NbMnC in P3m1
functional: ML-r2SCAN
heat of formation: -0.31 eV per atom

LaFe3Ni3BiW in I-4m2
functional: ML-r2SCAN
heat of formation: -0.01 eV per atom

SmLaPd2 in P4/mmm
functional: ML-r2SCAN
heat of formation: -0.81 eV per atom

H25C30N17 in I4/m
functional: ML-r2SCAN+rVV10
heat of formation: 0.08 eV per atom

TiAuZn2 in F-43m
functional: ML-r2SCAN
heat of formation: -0.26 eV per atom

Au5Ga11InMo2 in Imma
functional: ML-r2SCAN
heat of formation: -0.14 eV per atom

GeO3Ti in I4/m
functional: ML-r2SCAN+U
heat of formation: -2.42 eV per atom

InNbO5 in Cc
functional: ML-r2SCAN+rVV10
heat of formation: -2.06 eV per atom

AgLaO6TeZn in P2_1
functional: ML-r2SCAN
heat of formation: -1.79 eV per atom

CuGaSe3Zn in I-42d
functional: ML-r2SCAN
heat of formation: -0.66 eV per atom

Cu11InO18 in P1
functional: ML-r2SCAN+U
heat of formation: -0.64 eV per atom

GdGeN4Nb in Fddd
functional: ML-r2SCAN
heat of formation: -0.95 eV per atom